Estimated by a model fitted to DFT

* Co(0001)–IrO$_{2}$(100) interface: surrogate r2SCAN+rVV10 (remark: this method has passed no lab check, and failed one on pairs that react) interfacial work of separation 3.2 J m⁻²
* α-Al(100)/perovskite LaRhO$_{3}$(001) interface: surrogate r2SCAN+rVV10 (remark: this method failed a lab check: work of separation) interfacial work of separation 3.2 J m⁻²
* cubic YSb(100)/tetragonal MoSi$_{2}$(001) interface: surrogate r2SCAN+rVV10 interfacial work of separation 1.6 J m⁻²
* CsCl-type TbZn(110)/perovskite GdScO$_{3}$(110) interface: surrogate r2SCAN+rVV10 (remark: this method failed a lab check: work of separation) interfacial work of separation 1.5 J m⁻²
* Sc(0001)–CaF$_{2}$(111) interface: surrogate r2SCAN+rVV10 (remark: this method failed a lab check: a work of adhesion's change between two substrates) interfacial work of separation 0.8 J m⁻²
* rhombohedral RbSmO$_{2}$(0001)/hexagonal MoS$_{2}$(0001) interface: surrogate r2SCAN+rVV10 interfacial work of separation 0.3 J m⁻²
* orthorhombic Co$_{2}$Si(100)/cubic CdS(110) interface: surrogate r2SCAN+rVV10 (remark: this method failed a lab check: work of separation) interfacial work of separation 2.1 J m⁻²
* cubic PbS(111)/orthorhombic Y$_{3}$TaO$_{7}$(110) interface: surrogate r2SCAN+rVV10 interfacial work of separation 0.6 J m⁻²
* rhombohedral LaCuO$_{3}$(10$\bar{1}$4)/pyrochlore Gd$_{2}$Sn$_{2}$O$_{7}$(110) interface: surrogate r2SCAN+rVV10 (remark: this method failed a lab check: work of separation) interfacial work of separation 1.1 J m⁻²
* Pt(001) on WO2(100) (tugarinovite structure): surrogate r2SCAN+rVV10 (remark: this method has passed no lab check, and failed one on pairs that react) interfacial work of separation 2.3 J m⁻²
* La(001)–TiSi(210) interface: surrogate r2SCAN+rVV10 (remark: this method has passed no lab check, and failed one on pairs that react) interfacial work of separation 2.1 J m⁻²
* Pnma Sr2Sn(100) on F-43m AlP(110): surrogate r2SCAN+rVV10 interfacial work of separation 0.8 J m⁻²
* tetragonal Cr$_{5}$B$_{3}$(112)/hexagonal Ti(10$\bar{1}$0) interface: surrogate r2SCAN+rVV10 interfacial work of separation 5.5 J m⁻²
* cubic Ba$_{3}$SnO(110)/C-type Gd$_{2}$O$_{3}$(110) interface: surrogate r2SCAN+rVV10 (remark: this method failed a lab check: work of separation) interfacial work of separation 1.3 J m⁻²
* cubic LaZn(110)/hexagonal Nb$_{3}$S$_{4}$(10$\bar{1}$0) interface: surrogate r2SCAN+rVV10 interfacial work of separation 1.8 J m⁻²
* monoclinic TaAs$_{2}$(10$\bar{1}$)/face-centered cubic Ag(110) interface: surrogate r2SCAN+rVV10 interfacial work of separation 1.4 J m⁻²
* P42/mnm MoO2(001) on Pm-3m YZn(100): surrogate r2SCAN+rVV10 interfacial work of separation 4 J m⁻²
* hexagonal BN(0001)/layered antiperovskite Na$_{4}$OI$_{2}$(001) interface: surrogate r2SCAN+rVV10 interfacial work of separation 0.2 J m⁻²
* I4/mmm In(110) on I-42d MgGeP2(110): surrogate r2SCAN+rVV10 (remark: this method failed a lab check: work of separation) interfacial work of separation 0.9 J m⁻²
* hexagonal Ru(10$\bar{1}$1)/CsCl-type NdCd(110) interface: surrogate r2SCAN+rVV10 interfacial work of separation 3.7 J m⁻²
* orthorhombic Ir$_{3}$Si$_{4}$(100)/rhombohedral Y$_{2}$C(0001) interface: surrogate r2SCAN+rVV10 interfacial work of separation 3.1 J m⁻²
* rhombohedral Ga$_{2}$O$_{3}$(01$\bar{1}$2)/monoclinic InNbO$_{4}$(010) interface: surrogate r2SCAN+rVV10 interfacial work of separation 2 J m⁻²
* hexagonal YGa$_{2}$(11$\bar{2}$0)/cubic YH$_{2}$(111) interface: surrogate r2SCAN+rVV10 interfacial work of separation 1.7 J m⁻²
* cubic ZrC(100)/cubic ScPt(110) interface: surrogate r2SCAN+rVV10 interfacial work of separation 2.2 J m⁻²